Surrogate-model predictions

estimated r2SCAN run on 3C-silicon carbide, diffusion of silicon-site chlorine via silicon vacancies, charge state +2 finished: migration barrier = 5.99 eV